Estimated by a model fitted to DFT

surrogate HSE06 run on bulk 2H-MoS2, Br on S's site next to interstitial H finished: complex binding energy with E_F at the conduction band's bottom = 0.7 eV
ML-HSE06 run on α-Al2O3, F_O-Cu_i pair finished: pair binding energy at total charge +3 = -0.74 eV
surrogate HSE06 run on 4H-SiC, Sb_C substitutional defect with Ge on the C sublattice as its nearest neighbour finished: complex binding energy, Ge_C(+1) + Sb_C(+1) → Ge_C–Sb_C(+2) = -0.25 eV
ML-estimated HSE06 run on BN (space group F-43m), nearest-neighbor pair of a Cl atom at an interstitial site and Zn replacing a B atom finished: binding energy (attraction positive) for Zn_B(0) + Cl_i(+1) → Zn_B–Cl_i(+1) = 0.86 eV
ML-HSE06 run on 2H-WSe2 (space group P63/mmc), Sr on W's site next to interstitial Cr finished: E_B (neutral) = 2.95 eV
surrogate HSE06 run on rock-salt MgO, 1NN complex of Zr substituting for Mg with substitutional Al on the Mg site finished: neutral-state association energy = 0.38 eV
surrogate HSE06 run on wurtzite GaN, Si on Ga's site next to a vacancy of N finished: binding energy with the Fermi level at the valence band's top = -1.58 eV
estimated HSE06 run on zinc-blende GaAs, one Sn atom in place of a host Ga atom next to a single Cu interstitial finished: binding energy at E_F = the valence band's top = -0.27 eV
surrogate HSE06 run on β-Ga2O3, P on Ga's site next to interstitial Ga finished: pair binding energy at total charge +1 = 1.63 eV
ML-predicted HSE06 run on HfZrO4 (space group Pc), nearest-neighbour configuration of La substituting for Zr and Sc occupying one Hf site, an ordered alloy finished: pair binding energy for a Fermi level at mid-gap = -0.1 eV
ML-HSE06 run on beta-Si3N4 (space group P63/m), Li_Si-O_i complex finished: binding energy evaluated at the conduction band's bottom = -1.85 eV
ML-predicted HSE06 run on bixbyite Sc2O3, complex of C in place of one O atom and a C_i interstitial finished: binding energy of the +4 complex = 3.07 eV
ML-predicted HSE06 run on zinc-blende GaSb, O on Sb's site next to interstitial Co finished: binding energy (positive if they attract) (O_Sb(+1) + Co_i(+1) → O_Sb–Co_i(+2)) = 0.03 eV
ML-predicted HSE06 run on C-type Y2O3, Ge_Y-Se_O pair finished: binding energy (positive if they attract) (between neutral defects) = 1.25 eV
surrogate HSE06 run on low quartz (SiO2), nearest-neighbour pair of P at a site normally held by O and a single H interstitial finished: binding energy (positive if they attract) (P_O(0) + H_i(+1) → P_O–H_i(+1)) = 1.08 eV
ML-estimated HSE06 run on zinc-blende InP (space group F-43m), Si on P's site next to W on In's site finished: binding energy in the neutral charge state = 2 eV
ML-HSE06 run on monoclinic HfO2 (space group P21/c), As-on-O substitution adjacent to a single Sc atom replacing Hf finished: binding energy (positive if they attract) (As_O(+2) + Sc_Hf(-1) → As_O–Sc_Hf(+1)) = 1 eV
ML-predicted HSE06 run on hafnon, HfSiO4, Br_O-H_i complex finished: binding energy for Br_O(-1) + H_i(-1) → Br_O–H_i(-2) = 0.05 eV
surrogate HSE06 run on zircon-type ZrSiO4, F_O substitution next to Hf replacing a Si atom finished: binding energy, neutral complex from neutral partners = 0.44 eV
ML-predicted HSE06 run on zinc-blende CdTe, single Hf atom replacing Cd in the first coordination shell of a single As atom replacing Te finished: binding energy (positive if they attract) (Fermi level at mid-gap) = 0.88 eV
estimated HSE06 run on 2H-AlN, first-neighbour pair formed by Na occupying one Al site and a vacant Al site finished: binding energy (positive if they attract) (Na_Al(-2) + v_Al(-3) → Na_Al–v_Al(-5)) = -1.98 eV
ML-estimated HSE06 run on InGaZnO4 (space group P2/m), one K atom in place of a host In atom immediately neighbouring one Al atom in place of a host Zn atom, an ordered alloy finished: binding energy (positive if they attract) (Al_Zn(+1) + K_In(+1) → Al_Zn–K_In(+2)) = -0.04 eV
estimated HSE06 run on silicon, Cu atom at an interstitial site beside Bi substituting for Si finished: fixed-charge binding energy for Bi_Si(+1) + Cu_i(0) → Bi_Si–Cu_i(+1) = 0.02 eV
estimated HSE06 run on hexagonal La2O3, Cl at a site normally held by O and the N-on-O substitution side by side finished: charge-conserving binding energy for Cl_O(+1) + N_O(0) → Cl_O–N_O(+1) = 0.1 eV